These calculated values have been blurred a little, so none is exact.

For C migration by the vacancy mechanism in MgO (Fm-3m, rock-salt, on O's site, paired with a vacancy of O, charge 0, unpaired electrons: 2) (remark: If the spin changes on the way, to 0 unpaired electrons, the barrier in r2SCAN could be as low as 3.45 eV; If the spin changes on the way, to 0 unpaired electrons, the barrier in HSE06 could be as low as 3.22 eV), we find the approximate HSE energy of the highest saddle point for an impurity jump to be about 3.57 eV.
Approximate r2SCAN (VASP, relaxed) | the Sb-for-Si substitution at plane 5, site 4 (4-fold coordinated by Si) in a-Ti$_{0.50}$Si$_{0.50}$-on-Si contact sample 14 | segregation energy relative to the bulk | about -0.5 eV
Evaluating the acceptor ionization energy (0/-) for a complex of a B dopant on a Si site and an Al dopant on a Si site in hafnon (HfSiO$_{4}$) (remark: Al_Si–B_Si can rearrange into a lower defect) with approximate PBE0 gives about 1.9 eV.
Next is GaAs0.25P0.75/In0.25Al0.75P on AlAs0.4375P0.5625(001), where approximate HSE06 with spin–orbit coupling puts the conduction band offset E$_{c}$(In$_{0.25}$Al$_{0.75}$P) − E$_{c}$(GaAs$_{0.25}$P$_{0.75}$) at -0.42 eV.
Estimated association energy (Y$_\text{Hf}$′ + F$_\text{i}^{•}$ → (Y$_\text{Hf}$–F$_\text{i}$)$^{×}$, energy released on pairing) for a complex of F in an interstitial position and an Y dopant on a Hf site in monoclinic HfO$_{2}$ (remark: Y_Hf–F_i(0) can rearrange into a lower defect; the host may rearrange around Y_Hf–F_i(0); Y_Hf–F_i can rearrange into a lower defect; F_i(+1) can rearrange into a lower defect; F_i can rearrange into a lower defect) (approximate PBE0): about 1.0 eV.
We report the approximate r2SCAN+rVV10 with HSE06 band edges valence band offset E$_{v}$(ZrSe$_{2}$) − E$_{v}$(MoSTe) for a MoSTe/ZrSe$_{2}$ heterobilayer (remark: unreliable, as it has next to no gap; this method failed a lab check: barrier for holes) as about -0.94 eV.
Note that the approximate HSE energy of the highest saddle point for an impurity jump for the O–vacancy pair moving on the N sublattice in hexagonal BN (#194, charge state +2) (remark: The guest and the vacancy have formal charges of one sign, so they may repel, and be kept together only by the definition; At the highest saddle the closed shell isn't the lowest electronic state) is about 5.89 eV.
The approximate r²SCAN lowest energy found relative to the nearest-neighbour configuration for defects 5.67 Å apart in charge state -2 for a complex of a N dopant on a Se site and a N dopant on a Se site in zinc-blende ZnSe is -0.09 eV.
In this work, the E(dopant in In$_{0.25}$Ga$_{0.75}$As) − E(dopant in GaAs) for Zn in place of Ga or In at the interface of In0.25Ga0.75As on GaAs(001) (1.56×10¹⁴ per cm²) at the approximate HSE level is -0.21 eV.
We consider the Ta–vacancy pair moving on the Hf sublattice in monoclinic HfO$_{2}$ (#14, charge state -3), for which the approximate r²SCAN upper limit of the migration energy within the (1 0 0) plane is 4.05 eV.
Question: For Bi in hcp Co at 600 K, what is the minimum segregation energy in approximate r²SCAN? Answer: -0.7 eV.
We report the approximate r2SCAN with HSE06 band edges hole barrier height for TiB2 on BP(001) (remark: this method failed a lab check: a barrier's change between two contacts on one III–V crystal; this method failed a lab check: a barrier's change between two nitrides or other such compounds on Si or Ge) as about 0.9 eV.
Note that the approximate dielectric-dependent hybrid with spin–orbit coupling conduction band offset E$_{c}$(Sr$_{0.5}$Pb$_{0.5}$Zr$_{0.25}$Hf$_{0.75}$O$_{3}$) − E$_{c}$(LaScO$_{3}$) for the LaScO$_{3}$–Sr$_{0.5}$Pb$_{0.5}$Zr$_{0.25}$Hf$_{0.75}$O$_{3}$ heterointerface on LaScO$_{3}$(001) (remark: this method failed a lab check: barrier for electrons) is -1.18 eV.
Next is P-6m2 MoC(10-10) on R-3m NaYS2(10-14) (remark: this method failed a lab check: work of separation), where approximate r2SCAN+rVV10 puts the work of separation at about 1.26 J m-2.
Within approximate HSE, the (3-/4-) thermodynamic transition level above the valence band edge for a complex of an In vacancy defect and a Mg dopant on an In site in bixbyite In$_{2}$O$_{3}$ (remark: Mg_In–v_In(-4) may not be converged) comes to 3.0 eV.
